Estimated by a model fitted to DFT

formula	method	remark	work of separation [J/m²]
Fm-3m Pt(111) on F-43m AgI(111)B	estimated r2SCAN+rVV10	this method failed a lab check: work of separation	1.14
P4/nmm Ta2Se(001) on P4/mmm TiAl(101)	estimated r2SCAN+rVV10	-	1.19
P63/mmc Cd(0001) on Pnma NiSi(111)	estimated r2SCAN+rVV10	-	1.98
β′-NbRu(111) deposited on tetragonal Zr2Si(101)	estimated r2SCAN+rVV10	-	4.28
Pm-3m TiRu(111) on Fm-3m Na2Te(111)	estimated r2SCAN+rVV10	this method failed a lab check: work of separation	1.09
bcc W(110) deposited on cubic ScPd3(100)	estimated r2SCAN+rVV10	-	4.32
L12 ScRh3(111) deposited on trigonal Ho2O2Se(0001)	estimated r2SCAN+rVV10	this method failed a lab check: work of separation	1.83
Pt(001) on K-ended KMgF3(001) (cubic perovskite structure)	estimated r2SCAN+rVV10	this method failed a lab check: a work of adhesion's change between two substrates	0.43
α-Li3N(10-10) deposited on cubic AlAs(110)	estimated r2SCAN+rVV10	-	1.53
orthorhombic Nb5B6(010) deposited on hexagonal MoC(10-10)	estimated r2SCAN+rVV10	-	5.46
orthorhombic TiSi(110) deposited on β-PbF2(111)	estimated r2SCAN+rVV10	this method failed a lab check: work of separation	1.14
Fd-3m YNi2(110) on P42/n Nb3Si(100)	estimated r2SCAN+rVV10	-	4.08
Hf(0001) in contact with MgSiN2(100) (β-NaFeO2 type)	estimated r2SCAN+rVV10	this method failed its lab check	2.73
Pnma SrIn2O4(100) on P63/mmc InGaO3(0001)	estimated r2SCAN+rVV10	-	2.28
I4/mmm WSi2(110) on Pm-3m PdCu3(111)	estimated r2SCAN+rVV10	-	3.75
fcc Al(100) deposited on cubic RbI(110)	estimated r2SCAN+rVV10	this method failed a lab check: work of separation	0.26
cubic VN(100) deposited on hexagonal Na3P(0001)	estimated r2SCAN+rVV10	this method failed a lab check: work of separation	0.58
cubic ZnS(111)A deposited on hexagonal BN(0001)	estimated r2SCAN+rVV10	-	0.28
tetragonal Mn2Au(001) deposited on WC-type MoP(10-11)	estimated r2SCAN+rVV10	-	3.52
P63/mmc Ho(0001) on Cmcm CsCuO(110)	estimated r2SCAN+rVV10	this method failed a lab check: work of separation	0.85
hexagonal TaSi2(10-10) deposited on fcc Au(100)	estimated r2SCAN+rVV10	-	2.96
hexagonal Ti2AlC(0001) deposited on c-BN(111)B	estimated r2SCAN+rVV10	this method failed a lab check: work of separation	3.88
Pm-3m MgAg(110) on Fd-3m LaNi2(111)	estimated r2SCAN+rVV10	-	2.1
Fm-3m BaS(100) on P-3m1 CaMg2N2(0001)	estimated r2SCAN+rVV10	-	0.57
cubic Ge(100) deposited on orthorhombic AgCuS(010)	estimated r2SCAN+rVV10	-	1.52
orthorhombic TiGe2(111) deposited on CsCl-type TbZn(110)	estimated r2SCAN+rVV10	-	2.24
Co(0001) in contact with YAlO3(010) (orthorhombic perovskite type)	estimated r2SCAN+rVV10	this method failed a lab check: a work of adhesion's change between two substrates	1.98
cubic HfN(100) deposited on tetragonal CuAu(001)	estimated r2SCAN+rVV10	-	2.64
B2 PrMg(111) deposited on L12 NbIr3(100)	estimated r2SCAN+rVV10	-	4.13
orthorhombic NbB(010) deposited on rhombohedral TlBiTe2(10-14)	estimated r2SCAN+rVV10	this method failed a lab check: work of separation	2.67
RuAl(110) in contact with HfGeO4(112) (scheelite type)	estimated r2SCAN+rVV10	this method failed a lab check: a work of adhesion's change between two substrates	2.23
tetragonal FeNi(100) deposited on orthorhombic GdAlO3(100)	estimated r2SCAN+rVV10	this method failed a lab check: work of separation	1.99